Rough figures, taken from calculations and perturbed at random

zinc-blende GaAs, N in place of one As atom paired with N at an As site; approximate HSE06; binding energy, neutral complex from neutral partners: -0.39 eV
BN in F-43m, Be_B-H_i complex; approximate HSE06; reaction energy gain for Be_B(-1) + H_i(-1) → Be_B–H_i(-2): -0.19 eV
silicon, Al on Si's site next to interstitial Cr; approximate HSE06; binding energy (positive if they attract) (between neutral defects): 2.06 eV
β-Si3N4, Hf_Si-O_i complex; approximate HSE06 (remark: some electrons of Hf_Si(-2) may be the host's own; the host may rearrange around O_i(-2)); Fermi-level-dependent binding energy at the conduction band's bottom: -0.48 eV
m-HfO2, first-neighbour pair formed by a single Hf vacancy and S substituting for O; approximate HSE06 (remark: S_O–v_Hf(0) can rearrange into a lower defect; S_O–v_Hf can rearrange into a lower defect; the host may rearrange around v_Hf(0)); fixed-charge binding energy for S_O(0) + v_Hf(0) → S_O–v_Hf(0): 7.74 eV
wurtzite AlN in P63mc, S on the N site beside Mg on the Al site; approximate HSE06; neutral binding energy: 5.76 eV
wurtzite BeO in P63mc, interstitial H next to interstitial H; approximate HSE06; stabilization energy of the pair in H_i(-1) + H_i(+1) → H_i–H_i(0): 2.16 eV
θ-Al2O3 in C2/m, vacancy on the Al sublattice and a single Mg atom replacing Al on neighbouring sites; approximate HSE06 (remark: Mg_Al–v_Al can rearrange into a lower defect); binding energy (positive if they attract) (Mg_Al(-1) + v_Al(0) → Mg_Al–v_Al(-1)): 0.28 eV
α-quartz GeO2 in P3121, F on O's site next to Hf on Ge's site; approximate HSE06 (remark: F_O–Hf_Ge(-1) has rearranged away from the named sites); binding energy associated with F_O(-1) + Hf_Ge(0) → F_O–Hf_Ge(-1): 0.8 eV
zinc-blende SiGe, single Sn atom replacing Ge paired with the As-on-Si substitution at nearest-neighbour distance, an ordered alloy; approximate HSE06 (remark: As_Si–Sn_Ge(+1) can rearrange into a lower defect; Sn_Ge(0) can rearrange into a lower defect); binding energy in the neutral charge state: -0.13 eV
germanium, Ga_Ge-F_i pair; approximate HSE06; fixed-charge binding energy (q = 0): 0.99 eV
monoclinic ZrO2, Mg_Zr substitutional defect directly beside Al at a site normally held by Zr; approximate HSE06 (remark: the host may rearrange around Al_Zr–Mg_Zr(+2); the host may rearrange around Al_Zr(+1); the host may rearrange around Mg_Zr(+1)); binding energy (positive if they attract) (Al_Zr(+1) + Mg_Zr(+1) → Al_Zr–Mg_Zr(+2)): 1 eV
bulk 2H-MoS2, 1NN complex of P substituting for S with a single Cl atom replacing S; approximate HSE06; binding energy (positive if they attract) (Fermi level at the valence band's top): 0.38 eV
wurtzite GaN, nearest-neighbour configuration of one H atom in an interstitial position and a vacancy left by a missing Ga atom; approximate HSE06; binding energy of the 0 complex: 3.43 eV
hafnon (HfSiO4), Ti substituting for Hf as a nearest neighbour of N occupying one O site; approximate HSE06 (remark: N_O–Ti_Hf(+5) may not be converged; the host may rearrange around N_O–Ti_Hf(+5); N_O(+5) may not be converged; the host may rearrange around N_O(+5)); binding energy of the +5 complex: 0.26 eV
zinc-blende InP, Cd_In-Sn_In complex; approximate HSE06; stabilization energy of the pair in Cd_In(-1) + Sn_In(+1) → Cd_In–Sn_In(0): -0.17 eV